Estimates for ideal, clean interfaces

compound, method, remark, work of interfacial separation [J/m^2]
Pt2Si(112) (I4/mmm)/TiO(201) (C2/m), ML-predicted r²SCAN+rVV10, -, 2.86
Hf2Si(001) (I4/mcm)/CuGaSe2(110) (I-42d), ML-predicted r²SCAN+rVV10, this method failed a lab check: work of separation, 2.77
Fm-3m ScSe(100) on I-42d AgGaSe2(101), ML-predicted r²SCAN+rVV10, this method failed a lab check: work of separation, 0.85
Y3GaO6(110) (Cmc21)/GeTe(11-20) (R3m), ML-predicted r²SCAN+rVV10, -, 0.65